Surrogate-model predictions

ML-hybrid DFT (HSE06) gives the Lu-F pair (Lu(Si)–F(i)) in low quartz (SiO2) (remark: shallow levels aren't counted) a charge-state transition level (0/-1) referenced to the VBM of 2.26 eV. estimated hybrid DFT (HSE06) predicts that Au on Si's site next to Ga on C's site in 3C-SiC [F-43m] (remark: shallow levels aren't counted) has a charge-state transition level (-1/-2) referenced to the VBM of 1.87 eV. estimated hybrid DFT (HSE06) predicts that interstitial H next to interstitial Li in diamond cubic Si [Fd-3m] has a pairing energy (energy released on pairing) for Fermi level in the middle of the gap of 0.64 eV. estimated hybrid DFT (HSE06) predicts that the Ag-N pair (AgCd–NTe) in CdTe has a pairing energy (energy released on pairing) for Ag(Cd)[-1] + N(Te)[-1] -> (Ag(Cd)-N(Te))[-2] of -0.28 eV. estimated hybrid DFT (HSE06) predicts that the Na-O pair (NaMo–OS) in 2H-MoS2 [P63/mmc, no. 194] has a pairing energy (energy released on pairing) for Fermi level in the middle of the gap of 0.98 eV. ML-predicted hybrid DFT (HSE06) predicts that the Ge-Re pair (GeAl–ReAl) in rhombohedral LaAlO3 (remark: shallow levels aren't counted) has a charge-state transition level (0/-1) referenced to the VBM of 4.96 eV. surrogate hybrid DFT (HSE06) gives the Ag-Te pair (AgGa–TeAs) in GaAs a pairing energy (energy released on pairing) for Ag(Ga)[-2] + Te(As)[+1] -> (Ag(Ga)-Te(As))[-1] of 0.83 eV. ML-estimated hybrid DFT (HSE06) predicts that the As-Fe pair (AsO–FeGa) in β-Ga2O3 has a pairing energy (energy released on pairing) for As(O)[+3] + Fe(Ga)[0] -> (As(O)-Fe(Ga))[+3] of 0.35 eV. ML-estimated DFT (r2SCAN) gives B hopping between interstitial positions in rutile GeO2 [P42/mnm, no. 136] (+3 charge state) a migration barrier of 0.97 eV. ML-hybrid DFT (HSE06) gives the P-Be pair (P(C)–Be(i)) in C [Fd-3m, no. 227] (remark: shallow levels aren't counted) a charge-state transition level (-1/-2) referenced to the VBM of 5.29 eV. surrogate hybrid DFT (HSE06) gives the Cu-Mo pair (CuAl–MoAl) in sapphire (Al2O3) a pairing energy (energy released on pairing) for Cu(Al)[-2] + Mo(Al)[0] -> (Cu(Al)-Mo(Al))[-2] of 0.36 eV. estimated hybrid DFT (HSE06) predicts that the Sc-Na pair (Sc(B)–Na(i)) in BN [F-43m, no. 216] (remark: shallow levels aren't counted) has a charge-state transition level (0/-1) referenced to the VBM of 5.64 eV. ML-predicted DFT (r2SCAN) gives vacancy-assisted diffusion of substitutional As on Te sites in ZnTe (neutral) a migration barrier of 1.73 eV. ML-predicted DFT (r2SCAN) gives Ni hopping between interstitial positions in monoclinic HfO2 [P21/c, no. 14] (+3 charge state) a migration barrier of 3.49 eV. ML-predicted hybrid DFT (HSE06) gives the Mn-Mn pair (Mn(i)–Mn(i)) in MgO (remark: shallow levels aren't counted) a charge-state transition level (+5/+4) referenced to the VBM of 1 eV. ML-predicted hybrid DFT (HSE06) gives the S-C pair (S(N)–C(i)) in AlN (remark: shallow levels aren't counted) a charge-state transition level (+5/+3) referenced to the VBM of 0.23 eV. ML-estimated hybrid DFT (HSE06) gives the Te-Y pair (TeO–YTi) in anatase TiO2 a pairing energy (energy released on pairing) for Te(O)[+4] + Y(Ti)[-1] -> (Te(O)-Y(Ti))[+3] of 0.64 eV. estimated DFT (r2SCAN) predicts that Sr migration by the interstitial mechanism in HfSiO4 [I41/amd] (zircon-type, charge +2) has a migration barrier of 0.45 eV. ML-estimated DFT (r2SCAN) gives vacancy-assisted diffusion of substitutional P on O sites in ZnO (+1 charge state) a migration barrier of 1.78 eV. ML-hybrid DFT (HSE06) gives Nb on Sr's site next to Zr on Ti's site in tetragonal SrTiO3 [I4/mcm] a pairing energy (energy released on pairing) for neutral defects of 0.03 eV. ML-hybrid DFT (HSE06) gives Si on Al's site next to interstitial Co in zinc-blende AlAs [F-43m] a pairing energy (energy released on pairing) for neutral defects of 0.3 eV. estimated hybrid DFT (HSE06) gives the Ca-Ge pair (CaIn–GeIn) in bixbyite In2O3 [Ia-3, no. 206] (remark: shallow levels aren't counted) a charge-state transition level (+1/0) under the CBM of 2.13 eV. estimated hybrid DFT (HSE06) predicts that the Al-Te pair (AlSi–TeO) in sinoite (Si2N2O) has a pairing energy (energy released on pairing) for Al(Si)[-1] + Te(O)[+1] -> (Al(Si)-Te(O))[0] of 1.41 eV. ML-estimated hybrid DFT (HSE06) predicts that the Sr-Te pair (SrGa–TeN) in GaN (remark: shallow levels aren't counted) has a charge-state transition level (+3/+2) referenced to the VBM of 0.34 eV. ML-predicted hybrid DFT (HSE06) predicts that C on F's site next to Y on Ca's site in CaF2 [Fm-3m] has a pairing energy (energy released on pairing) for C(F)[0] + Y(Ca)[+1] -> (C(F)-Y(Ca))[+1] of 0.52 eV. ML-estimated hybrid DFT (HSE06) gives the Y-vacancy pair (YHf–VZr) in HfZrO4 [Pc, no. 7] (alloy with ordered site occupancy) (remark: shallow levels aren't counted) a charge-state transition level (-3/-5) referenced to the VBM of 2.19 eV. ML-hybrid DFT (HSE06) gives Ca on In's site next to interstitial Cl in zinc-blende InP [F-43m] a pairing energy (energy released on pairing) for Fermi level at the conduction band minimum of -0.12 eV. surrogate hybrid DFT (HSE06) gives Br hopping between interstitial positions in zincblende ZnS [F-43m, no. 216] (-1 charge state) a migration barrier of 0.75 eV. estimated DFT (r2SCAN) gives Zn hopping between interstitial positions in β-Si3N4 [P63/m, no. 176] (+2 charge state) a migration barrier of 0.06 eV. surrogate hybrid DFT (HSE06) gives the Ge-Ni pair (Ge(La)–Ni(i)) in A-La2O3 a pairing energy (energy released on pairing) for Ge(La)[-3] + Ni(i)[0] -> (Ge(La)-Ni(i))[-3] of 1.38 eV.